Surrogate-model predictions

* Nb3Te(111) on AlP(111)B: ML-predicted r2SCAN+rVV10 (remark: this method failed a lab check: work of separation) interfacial work of separation 2.91 J m⁻²
* Hf2Te(001) on K3OI(100): ML-predicted r2SCAN+rVV10 (remark: this method failed a lab check: work of separation) interfacial work of separation 1.27 J m⁻²
* Fm-3m ThP(100) on P4/mbm YB4(100): ML-predicted r2SCAN+rVV10 interfacial work of separation 1.8 J m⁻²
* Co2MnSi(111) on Co2MnAl(100): ML-predicted r2SCAN+rVV10 interfacial work of separation 4.65 J m⁻²